Estimates for ideal, clean interfaces

Pt3Sn (111) in contact with IrSi (011) (MnP type) by estimated r2SCAN+rVV10 (remark: this method has passed no lab check, and failed one on pairs that react) -> W_sep 3.01 J m⁻²
Ti2O (01-11) (P-3m1)/RuO2 (101) (P42/mnm) interface by estimated r2SCAN+rVV10 -> W_sep 4.57 J m⁻²
CuTe (001) (Pmmn)/Ho (0001) (P63/mmc) interface by estimated r2SCAN+rVV10 -> W_sep 1.92 J m⁻²
ThSe (100) (Fm-3m)/CsAuCl3 (112) (I4/mmm) interface by estimated r2SCAN+rVV10 (remark: this method failed a lab check: work of separation) -> W_sep 1.64 J m⁻²
MnIr (112) (P4/mmm)/Y2BiO2 (101) (I4/mmm) interface by estimated r2SCAN+rVV10 -> W_sep 1.85 J m⁻²
Cmce Bi2TeO6(010) on R-3m CdCN2(01-12) by estimated r2SCAN+rVV10 -> W_sep 0.72 J m⁻²
Li2Te (111) (Fm-3m)/BaZrN2 (001) (P4/nmm) interface by estimated r2SCAN+rVV10 -> W_sep 0.85 J m⁻²
Ag (110) (Fm-3m)/MoS2 (0001) (P63/mmc) interface by estimated r2SCAN+rVV10 (remark: this method failed a lab check: work of separation) -> W_sep 0.84 J m⁻²
Zr (0001) (P63/mmc)/Nb6C5 (021) (C2/m) interface by estimated r2SCAN+rVV10 -> W_sep 4.66 J m⁻²
Cs (110) (Im-3m)/GeTe (11-20) (R3m) interface by estimated r2SCAN+rVV10 (remark: this method failed a lab check: work of separation) -> W_sep 0.76 J m⁻²
V3Ge (110) (Pm-3n)/LaCuO3 (10-14) (R-3c) interface by estimated r2SCAN+rVV10 -> W_sep 6.16 J m⁻²
YbIn (100) (Pm-3m)/Co2FeAl (100) (Fm-3m) interface by estimated r2SCAN+rVV10 -> W_sep 3.18 J m⁻²
Fe (110) (Im-3m)/TbZn (110) (Pm-3m) interface by estimated r2SCAN+rVV10 -> W_sep 3.37 J m⁻²
ZrTe3 (10-1) (P21/m)/YSi2 (10-11) (P6/mmm) interface by estimated r2SCAN+rVV10 -> W_sep 1 J m⁻²
Cs2SnCl6 (111) (Fm-3m)/Bi2Se3 (0001) (R-3m) interface by estimated r2SCAN+rVV10 -> W_sep 0.21 J m⁻²
NiSi2 (111) (Fm-3m)/FeRh (110) (Pm-3m) interface by estimated r2SCAN+rVV10 -> W_sep 3.2 J m⁻²